Ba8SrCaSb2 [I41/amd]; ML-r2SCAN; maximum ρλ over the transport axes 139 ×10⁻¹⁶ Ω m²